Q: What does ML-r2SCAN+rVV10 give for tetragonal Na2PaBr6 [P42/mnm]?
A: The average electron effective mass is 23.9 m_e.